Estimates, from a fitted model

For each compound: ML-estimated fundamental band gap [eV]; ML-estimated thermal conductivity [W/(m K)]; ML-estimated Debye temperature [kelvins]; ML-estimated enthalpy of formation [eV/atom]; ML-estimated static dielectric constant
HoGaO3: 5.09 6.7 500 -3.14 14.1
BaPS2O13: 5.39 1.4 240 -1.38 4.98
Pb0.85Ba0.15SbO2I: 2.61 0.69 170 -1.30 26.5
Re0.1Mn2.9Cu2O8: 1.13 4.2 510 -1.56 15.4
N0.04Cl0.96O2: 3.34 2.2 190 -0.01 5.3
SrLi3NbAg2O6: 2.89 1.1 380 -2.13 22.9
Sr2As2Se5 (P2_1): 1.52 0.75 210 -1.09 18.1
Ca2Mn2P2O: 0.95 3.3 380 -1.53 17.8
Ce(CuTe)3: 0.54 1.2 210 -0.69 17.6
YB4O6(OH)3 (P-1): 6.50 2.6 510 -2.47 6.4
La8Lu2O15: 5.29 3.0 360 -3.78 19.9
Cs2LiAuCl6: 2.02 0.61 150 -1.51 6.5
K2Mo2Te2O11: 3.50 1.3 270 -1.79 15.1
Si0.1C0.9: 4.38 480 1800 0.07 6.8
HfO1.6Se0.4: 3.49 5.1 380 -3.42 17.1
TiP2Se5.88S0.12 (R3): 1.24 1.4 160 -0.51 13.8